formula & functional & remark & electron injection barrier [eV] \\
\hline
Pd(111)/CaWO4(001) interface, lattice match 2 & ML-r2SCAN+rVV10 with HSE06 band edges & this method failed a lab check & 1.61 \\
ZrW2(100)/PbZrO3(001) interface & ML-r2SCAN+rVV10 with HSE06 band edges & this method failed a lab check & 0.53 \\
WN(10-10)/hexagonal CuAlO2(10-10) interface & ML-r2SCAN+rVV10 with HSE06 band edges & this method failed a lab check & 1.77 \\
P4/mcc TaTe4(100) on R-3m BaSiF6(10-10) & ML-r2SCAN+rVV10 with HSE06 band edges & this method failed a lab check & 4.65 \\
P63/mcm Hf5Si3(10-10) on Fm-3m CaTe(100) & ML-r2SCAN+rVV10 with HSE06 band edges & this method failed a lab check & 0.19 \\
Ag3Sn(100)/Sr3BiN(110) interface & ML-r2SCAN+rVV10 with HSE06 band edges & this method failed a lab check & 0.75 \\
Co2Si(001)/Sr2GeSe4(010) interface & ML-r2SCAN+rVV10 with HSE06 band edges & this method failed a lab check & 0.87 \\
Cr2AlC(0001)/KYS2(10-14) interface & ML-r2SCAN+rVV10 with HSE06 band edges & this method failed a lab check & 0.45 \\
Fe(110)/Bi2Se3(0001) interface & ML-r2SCAN+rVV10 with HSE06 band edges & this method failed a lab check & -0.64 \\
PtCoO2(0001)/rhombohedral InSe(0001) interface & ML-r2SCAN+rVV10 with HSE06 band edges & this method failed a lab check & 0.29 \\
Fm-3m Ag(110) on R-3m Ba3Nb2O8(01-15), fit 4 & ML-r2SCAN+rVV10 with HSE06 band edges & this method failed a lab check & 2.11 \\
P-421c Pd4S(100) on P63mc CdS(11-20) & ML-r2SCAN+rVV10 with HSE06 band edges & this method failed a lab check & 0.44 \\